Read every value below as a machine-learned estimate of what the stated method would give, not as a calculation or measurement. Some random noise has been added.

ML-r2SCAN+rVV10 work of separation (relaxed, with the impurity staying on whichever surface gives the lower energy) for the Nb(110)/wurtzite-type GaN(10-10) stack with Cl impurities at 2.3e14 cm⁻² between the layers (remark: this method failed its lab check): about 1.4 J/m².
If ML-HSE06 is used for the Cl–Sb complex (Clᵢ–Sb_Si) in 3C-silicon carbide (F-43m), the resulting association energy (neutral pair from neutral constituents, isolated defects minus complex) is 2.1 eV.
ML-HSE06 | an adsorbed S atom and the F adatom on neighbouring sites in ML MoSe2 | neutral-state binding energy | 1.4 eV
In this work, the interface segregation energy (referenced to the dopant inside the semiconductor, negative if the best interface site attracts it) for the N-on-Si substitution at the interface between ZrGe and SiGe(100) (remark: an idealized interface) at the ML-r2SCAN level is -2.9 eV.
The value we adopt for the ML-r2SCAN+rVV10 interfacial work of separation (both surfaces relaxed, impurity retained by the one that binds it more strongly) of the Ni(111)/Si3N4(0001) (α-silicon nitride type) stack with Cl at a coverage of 1/3 ML between the layers (remark: this method failed its lab check) is 0.4 J/m².
Using ML-HSE06, we find that the E_bind (isolated defects minus complex) for neutral pair from neutral constituents for Co on Ti's site next to interstitial Cl in rutile TiO2 (P42/mnm) is about 1.5 eV.
ML-HSE06 predicts the binding energy of the complex for neutral pair from neutral constituents (positive = bound) for Mg on Ge's site next to Te on Ge's site in diamond-cubic Ge (Fd-3m) to be 2.36 eV.
The ML-HSE06 interstitial-to-cluster binding energy for the defect in Si made by adding one vanadium atom in an interstitial position to a cluster of two Al substituted next to a vacancy (remark: all defects neutral) is 2.2 eV.
For the work of adhesion (energy per area to part the interface into relaxed surfaces, leaving the impurity where the energy is lower) for a film of Ni(111) on ZrO2(001) (baddeleyite type) with an amount of B equivalent to 0.60 ML at the interface (remark: this method failed a lab check: a work of adhesion's change between two substrates), the ML-r2SCAN+rVV10 value is 1.9 J/m².
The short answer is that the ML-r2SCAN interfacial work of separation (both surfaces relaxed, impurity retained by the one that binds it more strongly) for the Tl(0001)/sinoite-type Si2N2O(110) junction incorporating H at an areal density of 5.9 nm^-2 (remark: not checked against measurements) is 0.46 J/m².
For the B interstitial at the interface of Zr5Ge3 (Mn5Si3 type) on Si(100) (remark: an idealized interface), the ML-r2SCAN segregation energy (energy change on moving the dopant from inside the semiconductor to its most stable interface site) is -3.6 eV.
